# Output of a DFT surrogate (not first-principles results)

1. NaC₁₀N₃F₂₀ in P-1: ML-HSE06 estimated band gap 6.18 eV
2. BaSr2Be6As6 in P-31m: ML-r²SCAN r2SCAN high-frequency relative permittivity 9.3
3. Ba2Y3In5Si2O18 in P1: ML-r²SCAN shear modulus μ 54 GPa
4. SrAl2Te4 in Cccm: ML-r2SCAN+rVV10 mh 0.61 m_e
5. NaSbO3/LaGa0.25Sc0.75O3 on LaAl0.5Ga0.5O3(001): an ML model of a dielectric-dependent hybrid + spin-orbit coupling (remark: this method failed a lab check) valence-band edge of NaSbO₃ above that of LaGa₀.₂₅Sc₀.₇₅O₃ -1.06 eV
6. Ti₉GeAs₈ in P-6m2: ML-r2SCAN+rVV10 shear modulus μ 81 GPa
7. ZnGa₂Se₄ in P4/mbm: ML-r²SCAN κL (avg., isotopically pure, 300 K, r2SCAN-BTE) 7.1 W/(m K)
8. La₁₀Cu₃Sb₂Au(310) surface in I-43m: ML-r2SCAN+rVV10 work function 2.90 eV